Estimated by a model fitted to DFT

monoclinic Ga<sub>2</sub>O<sub>3</sub>, substitutional Na on the Ga site next to substitutional Be on the Ga site (NaGa–BeGa)
functional: ML-predicted HSE06
E<sub>bind</sub> for Be<sub>Ga</sub><sup>×</sup> + Na<sub>Ga</sub>′ -> (Be<sub>Ga</sub>–Na<sub>Ga</sub>)′ (positive = bound): 1.04 eV

MgO [Fm-3m], substitutional Sr on the Mg site next to substitutional N on the O site (SrMg–NO)
functional: ML-HSE06
E<sub>bind</sub> for neutral defects (positive = bound): 0.17 eV

wurtzite AlN [P6<sub>3</sub>mc], substitutional In on the Al site next to substitutional C on the N site (InAl–CN)
functional: ML-HSE06
E<sub>bind</sub> for C<sub>N</sub><sup>•</sup> + In<sub>Al</sub><sup>×</sup> -> (C<sub>N</sub>–In<sub>Al</sub>)<sup>•</sup> (positive = bound): 0.32 eV

4H-SiC, interstitial N next to substitutional F on the Si site (N<sub>i</sub>–F<sub>Si</sub>)
functional: estimated HSE06
E<sub>bind</sub> for F<sub>Si</sub><sup>•</sup> + N<sub>i</sub><sup>×</sup> -> (F<sub>Si</sub>–N<sub>i</sub>)<sup>•</sup> (positive = bound): 3.32 eV

wurtzite BeO, interstitial Cl next to substitutional Cl on the O site (Cl<sub>i</sub>–Cl<sub>O</sub>)
functional: ML-predicted HSE06
E<sub>bind</sub> for Cl<sub>O</sub>′ + Cl<sub>i</sub>′ -> (Cl<sub>O</sub>–Cl<sub>i</sub>)′′ (positive = bound): 2.12 eV

monoclinic ZrO<sub>2</sub> [P2<sub>1</sub>/c], substitutional Nb on the Zr site next to substitutional Ba on the Zr site (NbZr–BaZr)
functional: ML-predicted HSE06
E<sub>bind</sub> for Ba<sub>Zr</sub><sup>×</sup> + Nb<sub>Zr</sub><sup>•</sup> -> (Ba<sub>Zr</sub>–Nb<sub>Zr</sub>)<sup>•</sup> (positive = bound): 0.32 eV

diamond-cubic Ge, interstitial Na next to a lattice vacancy (Na<sub>i</sub>–V<sub>Ge</sub>)
functional: estimated HSE06
E<sub>bind</sub> for V<sub>Ge</sub>′′′′ + Na<sub>i</sub><sup>•</sup> -> (V<sub>Ge</sub>–Na<sub>i</sub>)′′′ (positive = bound): 1.51 eV

HfZrO4 [Pc], Cd on Hf's site next to In on Hf's site, an ordered alloy
functional: surrogate HSE06
E<sub>bind</sub> for Cd<sub>Hf</sub>′′ + In<sub>Hf</sub>′ -> (Cd<sub>Hf</sub>–In<sub>Hf</sub>)′′′ (positive = bound): -0.23 eV

diamond cubic Si, substitutional P atom next to a substitutional Be atom (PSi–BeSi)
functional: surrogate HSE06
E<sub>bind</sub> for Be<sub>Si</sub>′′ + P<sub>Si</sub><sup>•</sup> -> (Be<sub>Si</sub>–P<sub>Si</sub>)′ (positive = bound): 1.13 eV

m-HfO<sub>2</sub>, interstitial Cu next to substitutional P on the O site (Cu<sub>i</sub>–P<sub>O</sub>)
functional: surrogate HSE06
E<sub>bind</sub> for neutral defects (positive = bound): 3.82 eV

bixbyite In<sub>2</sub>O<sub>3</sub>, interstitial Fe next to substitutional W on the In site (Fe<sub>i</sub>–W<sub>In</sub>)
functional: estimated HSE06
E<sub>bind</sub> for W<sub>In</sub><sup>•••</sup> + Fe<sub>i</sub><sup>••</sup> -> (W<sub>In</sub>–Fe<sub>i</sub>)<sup>•••••</sup> (positive = bound): -1.83 eV

wurtzite GaN [P63mc], S on N's site next to a vacancy of N
functional: ML-predicted HSE06
E<sub>bind</sub> for neutral defects (positive = bound): 1.04 eV